Estimates for ideal, clean interfaces

With estimated r2SCAN+rVV10, we obtain for ScNi2 (111)/ScB2 (10-11) an ideal work of separation of 3.77 J m⁻².
With estimated r2SCAN+rVV10, we obtain for ZrPtGe (100)/SmSF (001) (remark: this method failed a lab check: work of separation) an ideal work of separation of 2.36 J m⁻².
With estimated r2SCAN+rVV10, we obtain for β-W (111)/cubic HfO2 (111) (remark: this method failed a lab check: work of separation) an ideal work of separation of 2.53 J m⁻².
With estimated r2SCAN+rVV10, we obtain for PtSn (10-10)/δ-NbN (100) an ideal work of separation of 1.25 J m⁻².
Calculations on MoB2 (10-11)/SrIn2P2 (0001) with estimated r2SCAN+rVV10 (remark: this method failed a lab check: work of separation) yield an ideal work of separation of 2.37 J m⁻².
With estimated r2SCAN+rVV10, we obtain for Ti2N (110)/LaSn3 (111) an ideal work of separation of 2.9 J m⁻².
Calculations on Mo2N (001)/YZn (100) with estimated r2SCAN+rVV10 yield an ideal work of separation of 2.92 J m⁻².
With estimated r2SCAN+rVV10, we obtain for BiTi8O7 (010)/Mg (10-10) an ideal work of separation of 1.28 J m⁻².
Calculations on LiPd (10-11)/Ni3C (10-14) with estimated r2SCAN+rVV10 yield an ideal work of separation of 3.14 J m⁻².
Calculations on Ti9Se2 (100)/TlF3 (101) with estimated r2SCAN+rVV10 (remark: this method failed a lab check: work of separation) yield an ideal work of separation of 7.46 J m⁻².
With estimated r2SCAN+rVV10, we obtain for Pd3S (001)/GeSe (001) (remark: this method failed a lab check: work of separation) an ideal work of separation of 1.41 J m⁻².
With estimated r2SCAN+rVV10, we obtain for PrH2 (111)/CaZn2P2 (10-11) (remark: this method failed a lab check: work of separation) an ideal work of separation of 0.91 J m⁻².
With estimated r2SCAN+rVV10, we obtain for Nb2Se (001)/HfTe3 (001) an ideal work of separation of 0.73 J m⁻².
Calculations on ScS (100)/Nb3Sn (100) with estimated r2SCAN+rVV10 yield an ideal work of separation of 1.95 J m⁻².
With estimated r2SCAN+rVV10, we obtain for RuO2 (110)/BP (100) (remark: this method failed a lab check: work of separation) an ideal work of separation of 3.43 J m⁻².
Calculations on TiGe2 (010)/InF3 (0001) with estimated r2SCAN+rVV10 (remark: this method failed a lab check: work of separation) yield an ideal work of separation of 0.82 J m⁻².
With estimated r2SCAN+rVV10, we obtain for the Tl (0001)–Ti-terminated Ti2SnC (0001) interface (remark: this method has passed no lab check, and failed one on pairs that react) an ideal work of separation of 2.32 J m⁻².
Calculations on Fe2B (211)/Ta (100) with estimated r2SCAN+rVV10 yield an ideal work of separation of 4.85 J m⁻².
With estimated r2SCAN+rVV10, we obtain for δ-NbN (100)/CdTe (100) (remark: this method failed a lab check: work of separation) an ideal work of separation of 0.63 J m⁻².
Calculations on MgB2 (10-10)/Mo2B (211) with estimated r2SCAN+rVV10 yield an ideal work of separation of 5.24 J m⁻².
Calculations on WN (10-10)/TaB2 (10-11) with estimated r2SCAN+rVV10 yield an ideal work of separation of 1.76 J m⁻².
Calculations on Cu3TaSe4 (110)/Cu2GeSe3 (010) with estimated r2SCAN+rVV10 yield an ideal work of separation of 0.7 J m⁻².
With estimated r2SCAN+rVV10, we obtain for Fm-3m Ag(100) on F-43m InP(100) (remark: this method failed a lab check: work of separation) an ideal work of separation of 1.75 J m⁻².
Calculations on V3S (110)/ScRh3 (110) with estimated r2SCAN+rVV10 yield an ideal work of separation of 3.91 J m⁻².
With estimated r2SCAN+rVV10, we obtain for HfSi2 (010)/Zr5Ge3 (10-10) an ideal work of separation of 4.09 J m⁻².
With estimated r2SCAN+rVV10, we obtain for the RuAl (110)–Ru-terminated RuSi (111) interface (remark: this method has passed no lab check, and failed one on pairs that react) an ideal work of separation of 3.77 J m⁻².
Calculations on the La (111)–MoO2 (010) interface with estimated r2SCAN+rVV10 (remark: this method has passed no lab check, and failed one on pairs that react) yield an ideal work of separation of 3.21 J m⁻².
Calculations on Ta2Ni (211)/Pt3Si (11-1) with estimated r2SCAN+rVV10 yield an ideal work of separation of 4.85 J m⁻².
Calculations on WP2 (010)/AlN (10-10) with estimated r2SCAN+rVV10 (remark: this method failed a lab check: work of separation) yield an ideal work of separation of 1.88 J m⁻².
With estimated r2SCAN+rVV10, we obtain for P-3m1 Ag2F(01-11) on Fm-3m Rb2Te(110) (remark: this method failed a lab check: work of separation) an ideal work of separation of 0.9 J m⁻².
With estimated r2SCAN+rVV10, we obtain for Zr3AlN (010)/NbAs2 (001) an ideal work of separation of 5.3 J m⁻².
Calculations on FePt (100)/Bi2O2Te (103) with estimated r2SCAN+rVV10 (remark: this method failed a lab check: work of separation) yield an ideal work of separation of 1.84 J m⁻².